Fm-3m Au(110) on P-43n Ag3PO4(100) | ML-r2SCAN+rVV10 (remark: this method failed a lab check) | work of separation 1.46 J m-2
tetragonal TiAlN2(001) [rock salt (100)] on a cubic ZnTe(110) substrate | ML-r2SCAN+rVV10 (remark: this method failed a lab check) | work of separation 0.82 J m-2
tetragonal V5Si3(101) on an orthorhombic MgB4(001) substrate | ML-r2SCAN+rVV10 (remark: this method failed a lab check) | work of separation 3.66 J m-2
4H SiC(0001)A on a rhombohedral CaPtF6(01-12) substrate | ML-r2SCAN+rVV10 (remark: this method failed a lab check) | work of separation 3.39 J m-2
cubic Mg2Si(111) on a rhombohedral Sr3P2O8(01-12) substrate | ML-r2SCAN+rVV10 (remark: this method failed a lab check) | work of separation 0.74 J m-2
Pm-3m LuPd(100) on I4/mmm Sr2TiO4(001), fit 2 | ML-r2SCAN+rVV10 (remark: this method failed a lab check) | work of separation 1.60 J m-2
rhombohedral Sb(0001) on a cubic InAs(110) substrate, coincidence cell 2 | ML-r2SCAN+rVV10 (remark: this method failed a lab check) | work of separation 0.36 J m-2
hexagonal NbSi2(0001) on a tetragonal CuGaSe2(101) substrate | ML-r2SCAN+rVV10 (remark: this method failed a lab check) | work of separation 1.40 J m-2
cubic GaAs(111)B on a hexagonal InN(10-10) substrate | ML-r2SCAN+rVV10 (remark: this method failed a lab check) | work of separation 1.72 J m-2
orthorhombic PbZrO3(100) on a cubic LuMg(100) substrate | ML-r2SCAN+rVV10 (remark: this method failed a lab check) | work of separation 2.53 J m-2
tetragonal BaO2(110) on a rhombohedral MoS2(0001) substrate | ML-r2SCAN+rVV10 (remark: this method failed a lab check) | work of separation 0.42 J m-2
cubic YPt3(110) on a tetragonal CuAlSe2(110) substrate, coincidence cell 3 | ML-r2SCAN+rVV10 (remark: this method failed a lab check) | work of separation 2.14 J m-2